Estimates, from a fitted model

compound | ML-estimated average atomic volume [Å^3]
Ca<sub>3</sub>Si<sub>4</sub>H<sub>4</sub>Cl<sub>4</sub>O<sub>4</sub> [Pbcn], 18.0
K<sub>6</sub>SnMo<sub>3</sub>S<sub>13</sub>, 27
Rb2Al9ZnSe9, 27
Rb<sub>2</sub>Ti<sub>4</sub>O<sub>9</sub>, 13.7
Ti<sub>3</sub>ClB<sub>2</sub>, 12.5
HoCuCr<sub>2</sub>O<sub>8</sub> [Pbca], 13.6
YMoBrO<sub>4</sub>, 17.6
HfSnCl6, 27
Nd<sub>2</sub>HRuS<sub>6</sub>, 19.1
Sr<sub>2</sub>Mn<sub>6</sub>Zn<sub>6</sub>Cd<sub>3</sub>Te<sub>17</sub>, 29
K<sub>3</sub>Ba<sub>3</sub>InP<sub>4</sub>S<sub>16</sub>, 26
BaH<sub>7</sub>C<sub>1.7</sub>Rh<sub>0.3</sub>PO<sub>8</sub>, 10.6
Sr<sub>2</sub>Ti<sub>2</sub>Mn<sub>2</sub>As<sub>4</sub>O, 19.8
Zr3Fe4Si4, 14.3
Hf<sub>7</sub>H<sub>6</sub>SN<sub>5</sub>Co, 10.5
Sr5Tl5In, 33
Ti<sub>3</sub>Ag<sub>6</sub>Sn<sub>2</sub>Sb<sub>6</sub>Pd<sub>3</sub>, 20
YbCd<sub>2</sub>As<sub>2</sub>, 24
CeTm<sub>3</sub>S<sub>6</sub> [P2<sub>1</sub>/m], 23
Cs<sub>4</sub>CdP<sub>2</sub> [R-3m], 44
Sc$_3$NaGe$_2$O$_8$F$_2$, 12.5
HoBi<sub>0.75</sub>Zn<sub>0.25</sub>, 27
CdSb<sub>3</sub>S<sub>2</sub>Cl<sub>7</sub>, 26
BaSi<sub>0.95</sub>Ge<sub>0.05</sub>O<sub>3</sub>, 16.0